Crystal & Space group & Functional & Absorption of a small sphere in water (400 to 700 nm) [μm²/μm³] \\
\hline
SrAg$_{3}$In$_{4}$ & #123 & ML-r²SCAN & 15.9 \\
Li$_{23}$PdTe$_{12}$ & #115 & ML-r²SCAN & 2.72 \\
Pt$_{7}$CuHg$_{2}$Sb$_{2}$ & #139 & ML-r²SCAN & 16.2 \\
La$_{2}$MgRh$_{3}$Sb$_{4}$ & #115 & ML-r²SCAN & 16.2 \\
RaCaRh2N2 & P-4m2 & ML-r²SCAN & 27.3 \\
Mg$_{18}$Al$_{3}$Ga$_{5}$Rh$_{7}$ & #107 & ML-r²SCAN & 16.2 \\
Ca2Ni2Au15 & I4/mmm & ML-r²SCAN & 22.8 \\
Bi$_{7}$P$_{14}$PdRh$_{2}$ & #107 & ML-r²SCAN & 9.1 \\